AlAu2InSr (P4/nmm, No. 129) by ML-r2SCAN → predicted band gap 0.00 eV
β-Al1.5Ga0.5O3/β-Ga2O3 heterostructure on β-In0.75Ga1.25O3(001) by an ML model of a dielectric-dependent hybrid + spin-orbit coupling (remark: this method failed a lab check) → ΔE_v (β-Al1.5Ga0.5O3 relative to β-Ga2O3) -0.25 eV
Zn3Sn2Te5 (Cm), (110) surface by ML-r2SCAN+rVV10 → ionisation energy 4.95 eV
S3ScSi (R-3, No. 148), (0001) facet by ML-r2SCAN → ionisation energy 6.62 eV
IrNb2Pd6 (C2/m, No. 12) by ML-r2SCAN → enthalpy of formation -0.37 eV/atom
ordered Cd0.8Zn0.2S (R3m, No. 160), native Cd interstitial, at the chemical potential limit most favorable to the defect by ML-r2SCAN+rVV10 with HSE06 band edges (remark: further charges may be stable) → defect formation energy E^f for a mid-gap Fermi level 0.96 eV
AuCeFrSe3 (Cmcm, No. 63) by ML-G0W0 with spin-orbit coupling → predicted band gap 1.72 eV
Si2(CN2)N2 (Aea2), interstitial H, in the growth that favours it most by ML-r2SCAN with HSE06 band edges (remark: further charges may be stable) → defect formation energy E^f for a mid-gap Fermi level 1.83 eV
monolayer SnSe2 on Cr(110) by ML-r2SCAN+rVV10 → unrelaxed work of separation W_sep 6.41 J/m2
Ti2Nb3Co4CuGe5 (R3m) by ML-HSE06 → predicted band gap 1.27 eV
C2/m Ni3Sn4(001) on R3c BaB2O4(11-20) by ML-r2SCAN+rVV10 with HSE06 band edges (remark: this method failed a lab check) → Φ_Bn 2.54 eV
GaLi2O9Tm3Zr (Cmmm, No. 65) by ML-r2SCAN (remark: 4f levels left out) → predicted band gap 3.74 eV
PaTe2Br2 (2L) by ML-r2SCAN+rVV10 (remark: this method failed a lab check) → separation energy per unit area 0.245 J/m2
melt-quenched amorphous 62ZnO·29TiO2·9WO3 by ML-r2SCAN (remark: a learned potential made the glass) → static dielectric constant 18.4
Y4SiSe4 (C2/m), (001) surface by ML-r2SCAN → vacuum work function 4.50 eV
Ni9ScSr2 (R-3m, No. 166) by ML-r2SCAN → predicted band gap 0.00 eV